Estimates from a network trained on simulations for materials that may not exist (not calculations).

[ML-r²SCAN+rVV10] I4/m Zr5Te4(110) on F-43m InP(110) (remark: this method failed a lab check): work per unit area to separate the interface into two free surfaces = 0.74 J/m2
[ML-r²SCAN+rVV10] Im-3m Na(110) on F-43m InSb(110), fit 3 (remark: this method failed a lab check): work per unit area to separate the interface into two free surfaces = 0.92 J/m2
[ML-r²SCAN+rVV10] MgAu(110) with a FePd(001) overlayer (remark: this method failed a lab check): work per unit area to separate the interface into two free surfaces = 2.88 J/m2
[ML-r²SCAN+rVV10] LuNiSb(110) with a CaTe(100) overlayer (remark: this method failed a lab check): work per unit area to separate the interface into two free surfaces = 0.94 J/m2
[ML-r²SCAN+rVV10] NaHF2(01-12) with a PrB6(111) overlayer (remark: this method failed a lab check): work per unit area to separate the interface into two free surfaces = 0.40 J/m2
[ML-r²SCAN+rVV10] Fm-3m Al(111) on P63/mmc MgMoN2(10-12) (remark: this method failed a lab check): work per unit area to separate the interface into two free surfaces = 2.39 J/m2
[ML-r²SCAN+rVV10] Fm-3m Pd(111) on F-43m GaP(111)B (remark: this method failed a lab check): work per unit area to separate the interface into two free surfaces = 3.08 J/m2
[ML-r²SCAN+rVV10] AlInP2(112) [zincblende (110)] with a Te3SeO8(001) overlayer (remark: this method failed a lab check): work per unit area to separate the interface into two free surfaces = 0.43 J/m2